| Formula | Symmetry | Functional | Wavelength of the reflectance dip [nm] |
|---|---|---|---|
| BaPdIrAl5 | Imm2 | ML-r2SCAN | 453 |